Au2Ba4O7 in P21/c, #14 was studied in ML-r²SCAN+U, where its electron effective mass m* equals 2.22 m_e.

Within ML-r²SCAN+U, Mn2Li2GeO5 in Cmc21, #36 is found to have an electron effective mass m* of 0.46 m_e.

Within ML-r²SCAN+rVV10, C5H9O4PSe in Pna21, #33 is found to have an electron effective mass m* of 4.9 m_e.

CH4LiO3P in Pm was studied in ML-r²SCAN+rVV10, where its electron effective mass m* equals 0.74 m_e.

Within ML-r2SCAN meta-GGA, AgLi3SiS4 in I41/a is found to have an electron effective mass m* of 0.49 m_e.

Within ML-r²SCAN+rVV10, HfHg3O2F6 in P-3m1, #164 is found to have an electron effective mass m* of 0.61 m_e.

Within ML-r²SCAN+rVV10, In2Cd3Te6 in C2, #5 is found to have an electron effective mass m* of 0.125 m_e.

C14H12O8S4 in P-1, #2 was studied in ML-r²SCAN+rVV10, where its electron effective mass m* equals 4.0 m_e.

Within ML-r²SCAN+rVV10, ReCs2O3Cl3 in Pna21, #33 is found to have an electron effective mass m* of 14.4 m_e.

Within ML-r2SCAN meta-GGA, BaAl2Ge2O8 in C2/c is found to have an electron effective mass m* of 0.46 m_e.

Within ML-r2SCAN meta-GGA, YZr2F11 in Ibam is found to have an electron effective mass m* of 2.8 m_e.

Within ML-r²SCAN+rVV10, OsBrClF2 in Cmmm, #65 is found to have an electron effective mass m* of 5.0 m_e.